Machine-learning estimates, not calculations

[ML-predicted HSE06] monoclinic hafnium oxide, niobium-nickel pair (Nb_Hf–Ni_i) (remark: shallow levels aren't counted): (0/-) defect level above the top of the valence band = 4.45 eV